CaHgTi2O6 (P-1) was studied in ML-HSE06 with spin-orbit coupling, where its predicted energy band gap equals 3.83 eV.
Rb2NaPO4 (Pnma) was studied in ML-HSE06, where its predicted energy band gap equals 5.93 eV.
Within ML-HSE06, Au$_{3}$Rh$_{4}$Ir$_{2}$V$_{7}$ (P2, No. 3) is found to have a predicted energy band gap of 0.00 eV.
Within ML-G0W0 with spin-orbit coupling, TlRbI$_{4}$ (I4mm, No. 107) is found to have a predicted energy band gap of 2.42 eV.
Ag$_{2}$ZnF$_{8}$ (I422, No. 97) was studied in ML-HSE06, where its predicted energy band gap equals 3.20 eV.
Within ML-HSE06+D3, ZnAlPS (Pmm2) is found to have a predicted energy band gap of 2.38 eV.
PtK$_{2}$I$_{2}$Br$_{4}$ (I4/mmm, No. 139) was studied in ML-HSE06, where its predicted energy band gap equals 1.33 eV.
CsNaLuAgI3Br3 (P-1) was studied in ML-HSE06, where its predicted energy band gap equals 4.18 eV.
Within ML-GW (G₀W₀@r2SCAN), In(SeO3)F (P21/m, #11) is found to have a predicted energy band gap of 5.86 eV.
Al$_{7}$O$_{2}$F$_{17}$ (R-3m, No. 166) was studied in ML-GW (G₀W₀@r2SCAN), where its predicted energy band gap equals 10.71 eV.
Within ML-HSE06, K2Na6Mn10CuCl30 (P21) is found to have a predicted energy band gap of 2.16 eV.
ZnNiTe3O8 (C2) was studied in ML-HSE06, where its predicted energy band gap equals 4.37 eV.
Within ML-HSE06, Cu$_{4}$Te$_{3}$ (Pmmn, No. 59) is found to have a predicted energy band gap of 0.00 eV.
Pd7Rh3 (C2/m) was studied in ML-HSE06, where its predicted energy band gap equals 0.00 eV.
AgCrHfSe4 (Imma) was studied in ML-HSE06, where its predicted energy band gap equals 1.12 eV.
TcCdO$_{3}$ (Imma, No. 74) was studied in ML-HSE06, where its predicted energy band gap equals 2.35 eV.
Within ML-HSE06, CaKAsO$_{4}$ (P2$_{1}$/m, No. 11) is found to have a predicted energy band gap of 5.87 eV.
Within ML-HSE06, Ag$_{5}$Br$_{7}$ (P-1, No. 2) is found to have a predicted energy band gap of 0.00 eV.
Within ML-G0W0 with spin-orbit coupling, Cs$_{12}$K$_{4}$Rb$_{6}$Bi$_{7}$Sb$_{3}$Au$_{8}$ (Pm, No. 6) is found to have a predicted energy band gap of 1.39 eV.
Within ML-HSE06, SnRu$_{2}$PdSi (P4/nmm, No. 129) is found to have a predicted energy band gap of 0.00 eV.
HgMg$_{6}$O$_{8}$ (Fm-3m, No. 225) was studied in ML-HSE06, where its predicted energy band gap equals 1.51 eV.
YAsSe3 (P-1) was studied in ML-G0W0 with spin-orbit coupling, where its predicted energy band gap equals 1.86 eV.
Within ML-HSE06, LuCaNaH$_{6}$ (P-1, No. 2) is found to have a predicted energy band gap of 3.82 eV.
Be$_{7}$SiP$_{6}$ (Ibam, No. 72) was studied in ML-HSE06, where its predicted energy band gap equals 0.96 eV.
Within ML-GW (G₀W₀@HSE06), Cr$_{5}$KSe$_{8}$ (C2/m, No. 12) is found to have a predicted energy band gap of 1.24 eV.
Within ML-HSE06, Mg4W3TeO16 (P2) is found to have a predicted energy band gap of 4.54 eV.
ReS2O9Cl (P-1) was studied in ML-HSE06, where its predicted energy band gap equals 3.67 eV.
Al$_{3}$RhLa$_{3}$ (C2/m, No. 12) was studied in ML-HSE06, where its predicted energy band gap equals 0.00 eV.
CrLaYN$_{4}$ (P6$_{3}$/m, No. 176) was studied in ML-HSE06, where its predicted energy band gap equals 2.31 eV.
Within ML-HSEsol, Sn$_{7}$Zn$_{8}$GeAs$_{16}$ (I-4, No. 82) is found to have a predicted energy band gap of 0.71 eV.
Zr$_{2}$As$_{2}$TeSe (Imm2, No. 44) was studied in ML-HSE06, where its predicted energy band gap equals 0.00 eV.
Within ML-HSE06, Zn$_{3}$Tl$_{4}$F$_{10}$ (I4/mmm, No. 139) is found to have a predicted energy band gap of 4.99 eV.